As for Ni0.76C2.28Al0.88Ta0.08, its ML-estimated bulk modulus B is 215 GPa. As for SiMoC2, its ML-estimated bulk modulus B is 277 GPa. As for the strontium iron rhenium nitride Sr2FeReN6, its ML-estimated bulk modulus B is 84 GPa. As for Ru2As, its ML-estimated bulk modulus B is 229 GPa. As for La4I6Br, its ML-estimated bulk modulus B is 19.3 GPa. As for ZnTi3Y2K6S13, its ML-estimated bulk modulus B is 17.6 GPa. As for the lead germanide Pb0.95Ge0.05, its ML-estimated bulk modulus B is 42.5 GPa. As for FeSnO6H6, its ML-estimated bulk modulus B is 72 GPa. As for CuGeS2, its ML-estimated bulk modulus B is 121 GPa.